Machine-learning estimates, not calculations

compound & functional & remark & work of separation [J m-2] \\
\hline
Pnma CaZrO3(001) on Fm-3m RbBr(110) & estimated r2SCAN+rVV10 & - & 0.5 \\
film of perovskite YCrO$_3$(110) on hexagonal CaIn$_2$P$_2$(0001) & estimated r2SCAN+rVV10 & - & 1.2 \\
film of orthorhombic Nb$_2$B$_3$(010) on cubic CsBr(110) & estimated r2SCAN+rVV10 & this method failed a lab check: work of separation & 0.5 \\
film of orthorhombic CaTi$_2$O$_4$(001) on bcc Na(100) & estimated r2SCAN+rVV10 & - & 0.6 \\